Within ML-r²SCAN+rVV10 with HSE06 band edges, Cmcm SrSn(111) on I-42d ZnSiAs2(110) (remark: this method failed a lab check) is found to have an electron barrier of 1.03 eV. MoTa5(010) [No. 65] was studied in ML-r2SCAN, where its surface energy equals 2.64 J/m2. β-In0.5Al1.5O3/β-Al1.25In0.25Ga0.5O3 (substrate: β-Al0.75In0.5Ga0.75O3(010)) was studied in an ML model of a dielectric-dependent hybrid + spin-orbit coupling (remark: this method failed a lab check), where its hole barrier from the first layer into the second equals -0.12 eV. a 3C-SiC channel with a Si0.8Y0.2O1.9 dielectric was studied in ML-r²SCAN with hybrid band edges (remark: a learned potential made the glass; this method failed a lab check), where its electron barrier equals 3.42 eV. AgBa2AsO [No. 11] (calculated at 300 K) was studied in ML-r²SCAN+rVV10, where its isotopically pure lattice thermal conductivity equals 1.77 W/(m K). Within ML-PBE0, O vacancy in SO2 [P21/c] (remark: further charges may be stable) is found to have a transition level above valence band (0/-1) of 4.41 eV. the osmium(0001)–ML bismuth selenide interface was studied in ML-r²SCAN+rVV10, where its unrelaxed work of separation equals 2.55 J/m². Within ML-r²SCAN with HSE06's shift, amorphous La57Zr20W14Ti9 oxide (remark: a learned potential made the glass; this method failed a lab check) is found to have an estimated Tauc gap of 4.45 eV. Within ML-r²SCAN+rVV10, Li2CaUSe4 [P2/m] is found to have a hole mass of 1.65 m_e. monolayer HfSe2 on IrO2(110) was studied in ML-r²SCAN+rVV10, where its unrelaxed work of separation equals 0.39 J/m². ditungsten carbide (101) (ζ-Fe2N type) with an iron(110) overlayer was studied in ML-r²SCAN+rVV10 (remark: this method failed a lab check), where its work of separation equals 4.41 J/m². Within ML-r2SCAN, Rh39In10Zn2Hf12 [No. 164] is found to have a plasma frequency of 2.46 eV. EuPS3 [P-1] was studied in ML-HSE06, where its estimated band gap equals 2.32 eV. Within ML-r²SCAN+rVV10, C9H13NO2S [No. 4] is found to have a hole mass of 9.0 m_e. Within ML-r²SCAN+rVV10, cubic zinc telluride (110) on a hexagonal lanthanum fluoride selenide (10-10) substrate (remark: this method failed a lab check) is found to have a work of separation of 0.35 J/m². GaMnO3(111) [No. 73] (from the bulk band edges) was studied in ML-r2SCAN, where its ionization energy equals 6.25 eV.